Estimates, from a fitted model

The room-temperature ML-estimated incompressibility of cubic Cu3Al2Si3O12 (Ia-3d) comes to 182 GPa.